Surrogate-model predictions

crystal; method; remark; W_sep [J/m^2]
Sb(01-15)/Bi(01-12) junction; surrogate r²SCAN+rVV10; -; 0.62
Fm-3m Al(100) on P-3m1 MgBe2N2(10-11); surrogate r²SCAN+rVV10; this method failed a lab check: work of separation; 0.49
hexagonal NbN(10-12)/WC(10-10) junction; surrogate r²SCAN+rVV10; -; 4.77
Pm-3m ScPd3(111) on P63/mmc Co(0001); surrogate r²SCAN+rVV10; -; 3.33
Pb(111) on top of VB(111) (CrB type); surrogate r²SCAN+rVV10; this method has passed no lab check, and failed one on pairs that react; 1.72
R-3m PdCoO2(0001) on R-3c CaCO3(10-11); surrogate r²SCAN+rVV10; this method failed a lab check: work of separation; 1.1
Si(110)/TlF(100) junction; surrogate r²SCAN+rVV10; -; 0.37
YSi(111)/SnS(100) junction; surrogate r²SCAN+rVV10; this method failed a lab check: work of separation; 0.81
TlBr(110)/ThNiSn(110) junction; surrogate r²SCAN+rVV10; -; 1.28
W2B(211)/Hf(0001) junction; surrogate r²SCAN+rVV10; -; 5.45
PtGe2(110)/MgAl2O4(100) junction; surrogate r²SCAN+rVV10; this method failed a lab check: work of separation; 1.01
Mg(0001) on top of PdSi(111) (MnP type); surrogate r²SCAN+rVV10; this method has passed no lab check, and failed one on pairs that react; 2.12